Estimates, from a fitted model

Table. ML-estimated highest phonon frequency [THz].
NdSbO4 22.1
BeKAsO₄ 29.6
GaFeTeO6 23.2
MnNd₃Na₃Se₇ 6.40
LiGaF4 19.4
VNbNdO 14.2
CoAgC₄O₄ 60.6
AuAgC2 47.2
AgS₂ 14.4
CoCl3 11.4
AlBaS₂F 16.2
Cs₆SeI₄ 3.04
NaS₃ (sodium hexasulfide) 15.1
BiAg₃Se₃ 5.85
Mn2TeS6 12.0
trigonal PdLi₂C₂ (P3̄m1, no. 164) 58.3
Rb₂TiF₆ (rubidium hexafluorotitanate) 19.1
LiBr0.5Cl0.5 6.60
Co₃Ge₂S₂ 12.3
BaTi₀.₈₇W₀.₁₃O₃ 21.2
Pm₂S₃ (promethium(III) sulfide) 9.43
Mg₂As₀.₉V₁.₁O₇ 31.5
N₂PdIn₂ 18.3
NaSbO₂F₂ 23.9